In place of calculations or measurements, all entries below give a machine-learned model's estimate of what the named method would yield. Some random noise has been added.

For Ta at an interstitial site and one Na atom in place of a host Sc atom on neighbouring sites in bixbyite Sc2O3 (remark: all defects neutral), the binding energy at the ML-estimated HSE06 level of theory is about 6.39 eV.
The table lists the ML-estimated HSE06 trap binding energy (last interstitial only, all species neutral, positive if trapped) for the Pd_i defect bound to a vacant site bordered by two Zn in substitutional positions in silicon as 3.2 eV.
In ML-estimated HSE06, the interstitial trapping energy (energy before capture minus energy after, neutral charge states throughout) associated with an extra W atom between lattice sites added to the vacancy-centred CV cluster in silicon is 4.02 eV.
System: one Cr atom in an interstitial position held at a complex of one vacancy and four Bi on adjoining lattice sites in silicon (remark: all defects neutral); functional: ML-estimated HSE06; incremental interstitial binding energy: about 0.9 eV.
According to ML-estimated HSE06, the neutral-pair binding energy (positive when the pair is more stable than its separate neutral parts) for Ta occupying one Si site paired with substitutional Nb on the Si site at nearest-neighbour distance in Si equals 2.9 eV.
The ML-estimated r2SCAN+rVV10 result for the separation energy per unit area (after relaxation, impurity kept on the side that minimizes the energy) of Be(0001)/B-ended aluminium diboride-type NbB2(0001) with 1/4 ML of F between film and substrate (remark: this method has passed no lab check, and failed one on pairs that react) is 2.1 J/m2.
For the attachment energy (one extra neutral interstitial joining a neutral cluster, positive if bound) for an interstitial H atom trapped by a single Zn2V defect in silicon, the ML-estimated HSE06 value is about 2.31 eV.
What does ML-estimated r2SCAN give for the segregation energy (minimum dopant energy over interface sites minus its energy within the semiconductor) of C occupying one Si site placed at the ReSi-on-Si(111) interface (remark: an idealized interface)? about 0.4 eV.
Modelling a single Al4V defect in Ge after capturing interstitial Nb with ML-estimated HSE06, one finds that the interstitial binding energy (relative to the existing neutral cluster and a distant neutral interstitial, positive if bound) is about 2.1 eV.
Our ML-estimated HSE06 estimate of the incremental binding energy (separate cluster and interstitial minus the combined complex, all neutral) for an interstitial B atom bound to a vacancy with three Te on neighbouring lattice sites in Si (Fd-3m) is 1.6 eV.
The ML-estimated HSE06 number for the binding energy (separated minus paired, all defects neutral) of the nearest-neighbour pair of Be on a host lattice site and the Ca_Ge substitutional defect in germanium is 1.63 eV.
Q: What is the ML-estimated r2SCAN relaxed adhesion energy (work per area to split the interface, minimized over which surface keeps the impurity) for an overlayer of CuZn(110) on Mg-ended KMgF3(001) (cubic perovskite structure) with 3.2 atoms/nm² of B at the buried interface (remark: not checked against measurements)? A: 0.29 J/m².
For reference, the ML-estimated HSE06 capture energy (drop in energy on adding one neutral interstitial to the neutral cluster) for S at an interstitial site trapped by a monovacancy with two Zn substituted in its first shell in silicon is 5.7 eV.
Note on an interface holding a sheet density of 7.2e14 F atoms per cm² between Ru(0001) and MgO(110) (rock salt structure) (remark: this method failed a lab check: a work of adhesion's change between two substrates): relaxed film-substrate work of separation with ML-estimated r2SCAN+rVV10 is 2.5 J/m2.
For a substitutional Sb atom at the boundary between Si(001) and a film of amorphous HfO2 (remark: an idealized interface; a learned potential made the glass), we find the ML-estimated r2SCAN dopant segregation energy (positive if the dopant prefers the semiconductor interior to every interface site) to be -0.51 eV.
